Estimates from a network trained on simulations for possibly hypothetical materials (not first-principles results):

- melt-quenched amorphous 55GeO2–30HfO2–15WO3 (mol%): ML-r2SCAN+rVV10 (remark: a learned potential made the glass) formation energy relative to the pure elements -2.34 eV/atom
- melt-quenched amorphous 78.8SiO2–17B2O3–4.2Al2O3 (mol%): ML-r²SCAN (remark: a learned potential made the glass) DC dielectric constant 3.79
- orthorhombic Mg3Ca3P4 (Pmm2, orthorhombic), (102) face: ML-GGA-PBEsol E_surf 0.82 J m⁻²
- RbAlF4(001) deposited on rhombohedral Al2O3(0001): ML-r2SCAN+rVV10 (remark: this method failed a lab check) ideal work of separation 0.89 J m⁻²
- triclinic C14H14Sn (P-1, triclinic), (100) face: ML-r2SCAN+rVV10 E_surf 0.09 J m⁻²
- tetragonal Cr2Cu2O2TeW (P4mm, tetragonal): ML-r²SCAN (remark: without LO-TO splitting) highest Γ-point phonon frequency 530 1/cm
- monoclinic Zn4MnSe5 (Cm, monoclinic): ML-r²SCAN average electron effective mass 0.172 m₀
- monoclinic TaSe3 (P2_1/m, monoclinic), neutral v_Se center, under selenium-rich conditions: ML-r2SCAN+rVV10 formation energy 1.04 eV
- orthorhombic CsLiFeS2 (Cmme, orthorhombic): ML-r²SCAN predicted band-gap energy 0.92 eV
- CdZnTe2(100) [zincblende (110)] with an Ir2P(110) overlayer: ML-r2SCAN+rVV10 with HSE06 band edges (remark: this method failed a lab check) electron barrier height 0.67 eV
- triclinic Sr2CuF8 (P-1, triclinic): ML-HSE predicted band-gap energy 2.35 eV
- VB2 on BAs(001): ML-r²SCAN interfacial energy γ 2.06 J m⁻²